Estimates, from a fitted model

# ML-estimated bulk modulus [gigapascals]; ML-estimated Debye temperature [K]; ML-estimated total thermal conductivity [W/(m K)]; ML-estimated formation enthalpy [eV/atom]; ML-estimated melting point [K]
nickel silicide (Ni15Si4) | 207 420 23.1 -0.39 1499
cesium lanthanum rhenium oxide (Cs2La2Re2O11) | 53 240 1.31 -2.47 1409
intermetallic FeOs4 (P63/mmc) | 364 450 62 0.01 2654
mercury lead oxide (HgPbO3) | 124 220 2.82 -0.75 1102
CaFe(SiS3)2 | 46.3 320 1.64 -1.17 1304
europium ytterbium boride (Eu0.95Yb0.05B6) | 143 610 18.4 -0.55 2499
KWO4 | 35.8 240 1.71 -2.21 951
MoTeSe | 46.6 240 14.9 -0.53 1447
CeSe6Tl9 | 28.4 120 0.414 -0.61 937
vanadium erbium phosphide (VEr2P12) | 77 420 3.46 -0.59 1300
potassium niobium selenide (K3Nb2Se11) | 18.0 160 0.89 -0.84 898
zirconium titanium tin oxide (ZrTiSnO6) | 184 600 6.0 -2.96 2010
intermetallic Ti3Pt0.24Au0.76 | 153 340 11.3 -0.43 1666
zinc nitride (ZnN2) | 80 410 7.4 0.12 1004
potassium lutetium oxide (KLuO2) | 91 390 5.8 -3.08 2229
scandium cadmium arsenide (Sc3Cd2As3) | 75 300 4.65 -0.96 1635